Surrogate-model predictions

estimated HSE06 run on α-Al2O3 (space group R-3c), As on Al's site next to C on Al's site finished: binding energy (positive if they attract) (between neutral defects) = 1.73 eV
ML-HSE06 run on baddeleyite-type HfO2, complex of a P dopant on an O site and a W dopant on a Hf site finished: binding energy (positive if they attract) (between neutral defects) = 2.35 eV
ML-HSE06 run on quartz (SiO2) (space group No. 154), complex of an I dopant on an O site and a Sr dopant on a Si site finished: binding energy (positive if they attract) (I_O(0) + Sr_Si(-2) → I_O–Sr_Si(-2)) = 1.7 eV
estimated r2SCAN run on HfSiO4 (space group I41/amd), Mo migration by the interstitial mechanism, zircon-type, charge +1 finished: migration barrier = 0.86 eV
surrogate HSE06 run on α-SnO (space group No. 129), complex of a Fe dopant on a Sn site and an interstitial vanadium atom finished: binding energy (positive if they attract) (between neutral defects) = 0.57 eV
surrogate HSE06 run on A-La2O3, complex of a Cd dopant on a La site and an I dopant on an O site (remark: shallow levels aren't counted) finished: transition level above valence band (+6/+4) = 0.3 eV
surrogate HSE06 run on GaN, complex of a Be dopant on a Ga site and a Si dopant on a N site finished: binding energy (positive if they attract) (Be_Ga(0) + Si_N(+3) + h⁺ → Be_Ga–Si_N(+4)) = 4.16 eV
ML-predicted HSE06 run on tetragonal ZrO2, diffusion of Zr-site Ta via Zr vacancies, triply negative finished: migration barrier = 3.54 eV
ML-HSE06 run on ZnSe, complex of a S dopant on a Se site and an interstitial Cu atom finished: binding energy (positive if they attract) (Fermi level at mid-gap) = 0.17 eV
ML-HSE06 run on β-Si3N4, complex of a La dopant on a Si site and a Zr dopant on a Si site (remark: shallow levels aren't counted) finished: transition level above valence band (-1/-2) = 4.82 eV
ML-predicted r2SCAN run on GaAs, diffusion of interstitial W, net charge 0 finished: migration barrier = 1.24 eV
ML-estimated HSE06 run on rutile TiO2 (space group No. 136), complex of a Nb dopant on a Ti site and an interstitial Co atom finished: binding energy (positive if they attract) (Nb_Ti(+1) + Co_i(+3) → Nb_Ti–Co_i(+4)) = -0.01 eV